However they are worded, all statements below give machine-learned estimates of the named method's results, not calculations or measurements. Some random noise has been added.

At the ML-predicted HSE06 level, the neutral complex binding energy for the first-neighbour pair formed by one C atom in an interstitial position and Bi substituting for B in cubic BN is 3.4 eV.
In the ML-predicted HSE06 description of the first-neighbour pair formed by substitutional Na and one Re atom in place of a host C atom in diamond, the neutral-pair binding energy (positive when the pair is more stable than its separate neutral parts) is about 3.59 eV.
ML-predicted HSE06 predicts the neutral binding energy (referenced to the two isolated neutral defects, positive if pairing is favoured) for hafnon, HfSiO4 in which a vacancy left by a missing Si atom has captured one Ag atom in an interstitial position to be about 7.99 eV.
Within the ML-predicted HSE06 approximation, the defect-pair binding energy for the Si-on-N substitution in the first coordination shell of Se on the N sublattice in cubic BN (remark: all defects neutral) takes the value 3.58 eV.
As for the nearest-neighbour pair of interstitial vanadium and Ba occupying one La site in La2O3 (P-3m1), the binding energy (neutral pair relative to its separate neutral parts, positive if bound) with ML-predicted HSE06 comes out at about 4.29 eV.
Estimated pair binding energy (neutral charge states, negative if unbound) for a defect pair in β-Ga2O3 with the Pd_i defect next to a single Sn atom replacing Ga (ML-predicted HSE06): about 0.37 eV.
Within the ML-predicted HSE06 approximation, the neutral-pair binding energy (positive when the pair is more stable than its separate neutral parts) for an extra Ti atom between lattice sites directly beside substitutional Ba on the Sn site in litharge-type SnO takes the value 0.9 eV.
Density functional theory with ML-predicted HSE06 puts the neutral binding energy (referenced to the two isolated neutral defects, positive if pairing is favoured) for B occupying one Ga site directly beside Ru at a site normally held by Ga in wurtzite GaN at about 0.7 eV.
Entry for wurtzite AlN with Y occupying one Al site sitting right next to vanadium substituting for Al: ML-predicted HSE06 binding energy (neutral pair relative to its separate neutral parts, positive if bound) = 0.53 eV.
Within ML-predicted HSE06, the pair binding energy (energy of the isolated neutral defects minus that of the neutral pair) for a pair of adjacent defects in InP (F-43m) comprising an extra Ru atom between lattice sites and the F_i defect comes to 0.76 eV.
When θ-Al2O3 containing the Se_O substitutional defect and Br substituting for O as nearest neighbours (remark: all defects neutral) is treated with ML-predicted HSE06, the binding energy is -1.8 eV.
Estimated neutral complex binding energy for a defect pair in C with Cr at a site normally held by C next to Zr at a site normally held by C (ML-predicted HSE06): 2.36 eV.
ML-predicted HSE06 predicts the neutral binding energy (referenced to the two isolated neutral defects, positive if pairing is favoured) for the nearest-neighbour configuration of one Sb atom in place of a host O atom and the Y-on-Ce substitution in fluorite CeO2 to be about 0.99 eV.
For zircon, ZrSiO4 containing the Nb_Si substitutional defect and substitutional B on the Zr site as nearest neighbours, the pair binding strength (energy by which the neutral pair lies below its separate neutral constituents) at the ML-predicted HSE06 level of theory is about 5.2 eV.
Q: What is the ML-predicted HSE06 pair binding energy for monoclinic ZrO2 with As on the Zr sublattice sitting right next to an extra Ti atom between lattice sites (remark: all defects neutral)? A: about 3.4 eV.
